Calculated results with some random noise added

compound & case & theory & pair binding energy at total charge -1 [eV] \\
\hline
baddeleyite-type HfO2 & 1NN complex of Ba on the Hf sublattice with an extra H atom between lattice sites & approximate HSE06 & 1.06 \\